Estimated by a model fitted to DFT

| Compound | Symmetry | System | Method | Result |
|---|---|---|---|---|
| θ-Al2O3 | C2/m | first-neighbour pair formed by a single Te atom replacing O and an interstitial O atom | ML-estimated HSE06 | binding energy (positive if they attract) (Te_O(+3) + O_i(+1) → Te_O–O_i(+4)) 2.14 eV |
| monoclinic HfO2 | P21/c | extra Mn atom between lattice sites and Sr at a site normally held by Hf side by side | estimated HSE06 | binding energy when E_F lies at the host's own trapped hole's level -0.19 eV |
| monoclinic ZrO2 | - | Ag on Zr's site next to W on Zr's site | estimated HSE06 | binding energy for Ag_Zr(-3) + W_Zr(+2) → Ag_Zr–W_Zr(-1) 1.57 eV |
| zinc-blende ZnS | F-43m | one Si atom in place of a host Zn atom as a nearest neighbour of Sb on the Zn sublattice | ML-predicted HSE06 | energy lowering upon pairing, Sb_Zn(+1) + Si_Zn(0) → Sb_Zn–Si_Zn(+1) 0.98 eV |
| 2H-WSe2 | - | first-neighbour pair formed by substitutional Re on the W site and the Re-on-W substitution | surrogate HSE06 | fixed-charge binding energy (q = +1) 0.12 eV |
| β-Si3N4 | - | Te-on-N substitution next to a vacancy left by a missing Si atom | surrogate HSE06 | binding energy for Te_N(+1) + v_Si(-3) → Te_N–v_Si(-2) 5.06 eV |
| low quartz (SiO2) | - | single Sb atom replacing Si as a nearest neighbour of a single P atom replacing Si | surrogate HSE06 | binding energy (Fermi level at the valence band's top) -0.9 eV |
| 2H-WS2 | - | Ge on the W site paired with interstitial W | ML-estimated HSE06 | binding energy (positive if they attract) (Ge_W(-2) + W_i(+2) → Ge_W–W_i(0)) 2.62 eV |
| c-Si | - | Sb replacing a Si atom next to a Fe_i interstitial | surrogate HSE06 | neutral-state association energy 0 eV |
| wurtzite GaN | P63mc | Sc on Ga's site next to interstitial Cu | surrogate HSE06 | binding energy (positive if they attract) (between neutral defects) 0.32 eV |
| rhombohedral LaAlO3 | - | complex of Cl replacing an O atom and substitutional Ti on the Al sublattice | estimated HSE06 | binding energy for all-neutral constituents 0.19 eV |
| hexagonal La2O3 | - | bromine substituting for oxygen paired with a sodium interstitial | surrogate HSE06 | binding energy (positive if they attract) (between neutral defects) 0.98 eV |
| 4H-SiC | - | nearest-neighbor pair of a H_i interstitial and substitutional Lu on the C sublattice | ML-predicted HSE06 | binding energy of the 0 complex 2.09 eV |
| zinc-blende GaSb | - | N-on-Sb substitution directly beside a vacancy on the Ga sublattice | ML-estimated HSE06 | binding energy (positive if they attract) (N_Sb(0) + v_Ga(-1) → N_Sb–v_Ga(-1)) 0.36 eV |
| monoclinic Ga2O3 | - | complex of a Ga atom at an interstitial site and an extra, interstitial N atom | estimated HSE06 | complex binding energy, Ga_i(+1) + N_i(-1) → Ga_i–N_i(0) 1.45 eV |
| zinc-blende GaAs | - | Hf_Ga-O_As complex | ML-predicted HSE06 | energy released by the reaction Hf_Ga(+1) + O_As(+1) → Hf_Ga–O_As(+2) 0.1 eV |